Ba4CaSi3 [#140]
functional: ML-DFT-r2SCAN
elastic stiffness C12: 17 GPa